Predictions of a model fitted to DFT for real and hypothetical materials (not calculations).

When the ordered MgSe0.5S0.5(10-14) surface (#166) is calculated with ML-DFT (r2SCAN), the surface energy is 0.43 J/m².
We ran ML-DFT (r2SCAN) on the Sc3SnN(010) surface (#63) and found that its surface energy is 1.39 J/m².
When the BaSbTe3(011) surface (#14) is calculated with ML-DFT (r2SCAN), the surface energy is 0.22 J/m².
When the CuZnSn(110) surface (#216) is calculated with ML-DFT (r2SCAN), the surface energy is 0.94 J/m².
We ran ML-DFT-PBEsol on the (10-12) surface of V2PbC (P63/mmc) and found that its surface energy is 1.51 J/m².
When the Yb2GdY2In3O12(10-1) surface (#2) is calculated with ML-DFT (r2SCAN), the surface energy is 1.29 J/m².
We ran ML-r2SCAN+rVV10 on the ZrGe8Si3S24(122) surface (#1) and found that its surface energy is 0.57 J/m².
We ran ML-DFT (r2SCAN) on the Th2Ru(111) surface (#140) and found that its surface energy is 1.24 J/m².
We ran ML-DFT (r2SCAN) on the Ir3Mn3Si4(100) surface (#229) and found that its surface energy is 1.79 J/m².
We ran ML-DFT (r2SCAN) on the Ta4SiCN4(10-11) surface (#160) and found that its surface energy is 2.03 J/m².
When the Sc11InB12N24(010) surface (#6) is calculated with ML-DFT (r2SCAN), the surface energy is 1.49 J/m².
When the Sc6Ir5Pt(20-1) surface (#65) is calculated with ML-DFT (r2SCAN), the surface energy is 1.91 J/m².
When the Ge4OSe3(11-20) surface (#160) is calculated with ML-DFT (r2SCAN), the surface energy is 0.24 J/m².
We ran ML-DFT-PBEsol on the KSr2RuP2O9(010) surface (#10) and found that its surface energy is 0.65 J/m².
When the Ga2ScP3(010) surface (#9) is calculated with ML-DFT (r2SCAN), the surface energy is 0.80 J/m².
We ran ML-r2SCAN+rVV10 on the Pb3SnTe4(10-17) surface (#166) and found that its surface energy is 0.37 J/m².